Calculated results with some random noise added

approximate HSE06 run on ZnO, Mn interstitial in charge state +2, wurtzite, unpaired electrons: 5 finished: migration barrier (in all three dimensions) = 0.99 eV
approximate r2SCAN run on α-Al2O3, +4 state of mobile interstitial Ge finished: kinetic barrier to long-range diffusion (in all three dimensions) = 3.48 eV
approximate HSE06 run on In2O3, 0 state of C_O bound to a nearest-neighbour O vacancy, bixbyite (remark: r2SCAN's barrier changed by -0.36 eV from the smaller supercell to the larger, so it may not be converged in the cell's size) finished: activation energy for migration (at least along [1 1 1]) = 1.83 eV
approximate r2SCAN run on zinc-blende ZnSe, Mo_i [+3], unpaired electrons: 3 finished: migration enthalpy (in all three dimensions) = 1.16 eV
approximate r2SCAN run on MgO in Fm-3m, In migration by the interstitial mechanism, rock-salt, charge +3 (remark: In r2SCAN a form with the displaced host atom further from the guest, or the host further rearranged, lies up to 0.9 eV below the lowest compact form) finished: kinetic barrier to long-range diffusion (in all three dimensions) = 1.47 eV
approximate HSE06 run on GeO2 in P42/mnm, migration of interstitial Fe, rutile, charge +3, unpaired electrons: 1 (remark: By the program's test, r2SCAN's top is a crossing of two electronic states, and not a smooth saddle; If the spin changes on the way, to 3 unpaired electrons, the barrier in r2SCAN in the smaller cell could be as low as 1.03 eV; If the spin changes on the way, to 5 unpaired electrons, the barrier in r2SCAN could be as low as 0.42 eV; In HSE06 the form with 5 unpaired electrons is 0.19 eV lower, and its own barrier is 0.32 eV) finished: migration barrier (along [0 0 1]) = 2.12 eV
approximate r2SCAN run on bulk 2H-WS2, interstitial Na atoms in charge state +1 (remark: r2SCAN's barrier changed by -0.16 eV from the smaller supercell to the larger, so it may not be converged in the cell's size) finished: rate-limiting migration barrier (within the (0 0 1) plane) = 1.65 eV
approximate HSE06 run on monoclinic HfO2, Ni(i)(0) finished: kinetic barrier to long-range diffusion (within the (1 0 0) plane) = 2.18 eV
approximate HSE06 run on monoclinic ZrO2, -6 state of Mg_Zr with a neighbouring V_Zr (remark: The guest and the vacancy have formal charges of one sign, so they may repel, and be kept together only by the definition) finished: migration barrier (along [0 0 1]) = 1.66 eV
approximate HSE06 run on anatase TiO2, mobile interstitial P carrying total charge +5 finished: migration energy (in all three dimensions) = 2.45 eV
approximate r2SCAN run on zinc-blende AlAs, interstitial Ru atom carrying total charge 0, unpaired electrons: 2 finished: kinetic barrier to long-range diffusion (in all three dimensions) = 1.37 eV
approximate HSE06 run on Hf0.5Zr0.5O2 in hafnia's polar orthorhombic form, with Hf and Zr in alternate (001) planes, Ti on interstitial sites [+4] (remark: The lowest form's or the saddle's largest moves, in the smaller cell and then in HSE06, add up to over 0.8 Å, so HSE06's value is less sure) finished: diffusion barrier (along [1 0 0]) = 2.91 eV
approximate r2SCAN run on TiSi2 in Fddd, Cr migration by the vacancy mechanism, C54, on Ti's site, paired with a vacancy of Ti finished: migration barrier (along [0 1 1]) = 3.89 eV
approximate r2SCAN run on Si in Fd-3m, Ti migration by the interstitial mechanism, diamond-cubic, charge 0, unpaired electrons: 2 finished: migration barrier (in all three dimensions) = 1.83 eV
approximate r2SCAN run on bulk 2H-WSe2, +1 state of diffusing K interstitials (remark: r2SCAN's barrier changed by -0.31 eV from the smaller supercell to the larger, so it may not be converged in the cell's size) finished: activation energy for migration (within the (0 0 1) plane) = 1.57 eV
approximate r2SCAN run on cubic BN, interstitial Ag atoms in charge state +1 finished: migration enthalpy (in all three dimensions) = 1.32 eV
approximate r2SCAN run on fcc Cu, interstitial B atoms finished: energy barrier for diffusion (excluding formation) (in all three dimensions) = 0.98 eV
approximate r2SCAN run on AlN in P63mc, Ge_i [0], wurtzite finished: migration barrier (within the (0 0 1) plane) = 1.21 eV
approximate HSE06 run on InGaAs2, Br interstitial in charge state -1, ordered zinc-blende finished: migration barrier (within the (0 0 1) plane) = 1.07 eV